Machine-learning estimates, not calculations

| crystal | functional | remark | result |
|---|---|---|---|
| V3B2(110) on top of ZnSb(010) | ML-predicted r2SCAN+rVV10 | this method failed a lab check: work of separation | work per unit area to separate the interface into two free surfaces 3.09 J/m² |
| Cu2ZnGeSe4(001) on top of BeTe(100) | ML-predicted r2SCAN+rVV10 | - | work per unit area to separate the interface into two free surfaces 0.97 J/m² |
| YF3(111) on top of P(010) | ML-predicted r2SCAN+rVV10 | - | work per unit area to separate the interface into two free surfaces 0.29 J/m² |
| YCu5(0001) on top of ScNiBi(110) | ML-predicted r2SCAN+rVV10 | this method failed a lab check: work of separation | work per unit area to separate the interface into two free surfaces 2.46 J/m² |
| F-43m GaP(111)A on P-3m1 MgBr2(0001) | ML-predicted r2SCAN+rVV10 | - | work per unit area to separate the interface into two free surfaces 0.27 J/m² |
| Pm-3m TbHg(110) on Pm-3m YZn(110) | ML-predicted r2SCAN+rVV10 | - | work per unit area to separate the interface into two free surfaces 2.46 J/m² |
| ScPt3(110) on top of KZnF3(100) | ML-predicted r2SCAN+rVV10 | this method failed a lab check: work of separation | work per unit area to separate the interface into two free surfaces 1.71 J/m² |
| R-3m PdCoO2(0001) on Pm-3m AuZn(100) | ML-predicted r2SCAN+rVV10 | - | work per unit area to separate the interface into two free surfaces 4.03 J/m² |
| LaBi(100) on top of Sr2Nb2O7(010) | ML-predicted r2SCAN+rVV10 | this method failed a lab check: work of separation | work per unit area to separate the interface into two free surfaces 0.64 J/m² |
| P63/mmc Ti2InN(0001) on R-3m KPrS2(0001) | ML-predicted r2SCAN+rVV10 | this method failed a lab check: work of separation | work per unit area to separate the interface into two free surfaces 0.52 J/m² |
| TlCl(110) on top of LaYO3(110) | ML-predicted r2SCAN+rVV10 | - | work per unit area to separate the interface into two free surfaces 0.88 J/m² |
| Ni3Sn4(001) on top of LaSF(001) | ML-predicted r2SCAN+rVV10 | this method failed a lab check: work of separation | work per unit area to separate the interface into two free surfaces 0.92 J/m² |
| ZrRh3(110) on top of BaMoO3(100) | ML-predicted r2SCAN+rVV10 | - | work per unit area to separate the interface into two free surfaces 2.82 J/m² |
| Ca3SiO(110) on top of MgBr2(0001) | ML-predicted r2SCAN+rVV10 | - | work per unit area to separate the interface into two free surfaces 0.28 J/m² |
| I4/mmm TaNi2(001) on P63/mmc Ho(0001) | ML-predicted r2SCAN+rVV10 | - | work per unit area to separate the interface into two free surfaces 3.95 J/m² |
| SrO2(001) on top of Cu2SiS3(010) | ML-predicted r2SCAN+rVV10 | - | work per unit area to separate the interface into two free surfaces 0.98 J/m² |
| I4/mmm Pt2Si(101) on Fd-3m C(110) | ML-predicted r2SCAN+rVV10 | this method failed a lab check: work of separation | work per unit area to separate the interface into two free surfaces 3.55 J/m² |
| P63/mmc MoTe2(0001) on Pm-3m RbCaF3(110) | ML-predicted r2SCAN+rVV10 | - | work per unit area to separate the interface into two free surfaces 0.24 J/m² |
| P6/mmm ThNi2(10-10) on P6422 TaSi2(0001) | ML-predicted r2SCAN+rVV10 | - | work per unit area to separate the interface into two free surfaces 4.86 J/m² |
| NdNbO4(010) on top of TlSe(100) | ML-predicted r2SCAN+rVV10 | - | work per unit area to separate the interface into two free surfaces 0.48 J/m² |
| Al(001)/Mo2N(101) (anti-anatase type) stack | ML-predicted r2SCAN+rVV10 | this method has passed no lab check, and failed one on pairs that react | reversible work per unit area to separate the interface into two free surfaces 3.18 J/m² |
| Nb3Au(110) on top of GeS(001) | ML-predicted r2SCAN+rVV10 | this method failed a lab check: work of separation | work per unit area to separate the interface into two free surfaces 3.21 J/m² |
| Sr3P2O8(0001) on top of CdTe(111)B | ML-predicted r2SCAN+rVV10 | - | work per unit area to separate the interface into two free surfaces 0.52 J/m² |
| Pd3S(001) on top of NdPt2(100) | ML-predicted r2SCAN+rVV10 | - | work per unit area to separate the interface into two free surfaces 3.09 J/m² |
| Im-3m Na(100) on Fm-3m RbCl(100) | ML-predicted r2SCAN+rVV10 | this method failed a lab check: work of separation | work per unit area to separate the interface into two free surfaces 0.13 J/m² |
| NbPd3(112) on top of Nb2GaC(0001) | ML-predicted r2SCAN+rVV10 | - | work per unit area to separate the interface into two free surfaces 4.67 J/m² |
| Lu(10-11) on top of Ta5B6(010) | ML-predicted r2SCAN+rVV10 | - | work per unit area to separate the interface into two free surfaces 4.36 J/m² |
| NbPd3(001) on top of Na(100) | ML-predicted r2SCAN+rVV10 | - | work per unit area to separate the interface into two free surfaces 1.52 J/m² |
| I-42d CdSiAs2(101) on P4mm PbTiO3(210) | ML-predicted r2SCAN+rVV10 | - | work per unit area to separate the interface into two free surfaces 0.53 J/m² |
| CdO(100) on top of AgTcO4(001) | ML-predicted r2SCAN+rVV10 | - | work per unit area to separate the interface into two free surfaces 0.55 J/m² |
| Fm-3m RbBr(110) on Pn-3m Ag2O(110) | ML-predicted r2SCAN+rVV10 | - | work per unit area to separate the interface into two free surfaces 0.88 J/m² |
| Ni3B(010) on top of Zr3AlN(010) | ML-predicted r2SCAN+rVV10 | - | work per unit area to separate the interface into two free surfaces 5.39 J/m² |